The numbers that follow are not calculations or measurements: all are machine-learned estimates of what the specified method would give. Some random noise has been added.

In the surrogate r2SCAN description of a layer of Ir(111) on a substrate of B-ended VB2(0001) (aluminium diboride structure) with 9.3 atoms of Al per square nanometre sandwiched between them (remark: not checked against measurements), the relaxed work of separation is 3.0 J/m2.
For Au(111) bonded to fluorite-type SrF2(111) with 2.0e14 Cl atoms per square centimetre in between (remark: not checked against measurements), the relaxed interfacial work of separation at the surrogate r2SCAN level of theory is about 0.03 J/m2.
With exchange and correlation described by surrogate r2SCAN+rVV10, the work of separation (relaxed separated slabs minus the joined interface, per unit area, with the impurity on its preferred side) for a film of Cr(110) on fluorite-type SrF2(111) with F at 0.39 monolayer coverage at the interface (remark: this method failed a lab check: a work of adhesion's change between two substrates) is 0.5 J/m².
With the surrogate r2SCAN functional, the work of adhesion (energy per area to part the interface into relaxed surfaces, leaving the impurity where the energy is lower) for the interface between RuAl(110) and Y-ended YB2(11-21) (aluminium diboride structure) containing 0.21 ML of N (remark: not checked against measurements) works out to 1.4 J/m2.
Entry for the Re(0001)/Pb-ended PbTiO3(100) (tetragonal perovskite structure) junction incorporating O at 8.4 atoms per nm² (remark: this method failed a lab check: a work of adhesion's change between two substrates): surrogate r2SCAN+rVV10 relaxed work of adhesion = 0.47 J/m².
For the relaxed adhesion energy (work per area to split the interface, minimized over which surface keeps the impurity) of B-ended VB2(0001) (aluminium diboride structure) covered first with 5.0 atoms of Cl per square nanometre and then with Mg(0001) (remark: not checked against measurements), surrogate r2SCAN yields 2.20 J/m2.
With the surrogate r2SCAN+rVV10 functional, the relaxed separation work for Ni(001)/baddeleyite-type ZrO2(-111) with 0.38 ML of H between film and substrate (remark: this method failed a lab check: a work of adhesion's change between two substrates) works out to about 0.92 J/m2.
The surrogate r2SCAN result for the relaxed work of separation of the RuAl(110)/CaF2(110) (fluorite structure) junction incorporating an amount of C equivalent to 0.58 ML (remark: not checked against measurements) is 0.4 J/m².
Turning to the Ag(001)/TiN(001) (rock salt structure) interface after the addition of Cl impurities at 1.2e15 cm⁻² (remark: not checked against measurements), the surrogate r2SCAN relaxed adhesion energy (work per area to split the interface, minimized over which surface keeps the impurity) amounts to 1.1 J/m2.
Our surrogate r2SCAN estimate of the work of separation for a film of Cu(111) on NiSi(011) (MnP structure) with C at 9.8 atoms per nm² at the interface (remark: not checked against measurements) is 2.0 J/m².
The predicted relaxed separation work (lower of the values for leaving the impurity on the film or on the substrate) for the Pt(111)/tetragonal zirconia-type HfO2(101) interface with F at a dose of 4.5e14 cm^-2 (remark: this method failed a lab check: a work of adhesion's change between two substrates), using surrogate r2SCAN+rVV10, is 1.7 J/m2.
The short answer is that the surrogate r2SCAN+rVV10 relaxed work of separation (impurity left on the energetically preferred surface) for Tl(0001)/MoSi2(101) (molybdenum disilicide structure) with B at a dose of 1.4e15 cm^-2 between film and substrate (remark: this method has passed no lab check, and failed one on pairs that react) is 1.0 J/m².
According to surrogate r2SCAN, the relaxed work of adhesion for Au(111) deposited over S impurities at 1.2e15 cm⁻² on NbSi2(11-21) (C40 structure) (remark: not checked against measurements) equals 0.15 J/m2.
